Estimates, from a fitted model

The ML-estimated second-order elastic constant C44 of Zn1.9Mg0.1GeO4 equals 33.7 gigapascals.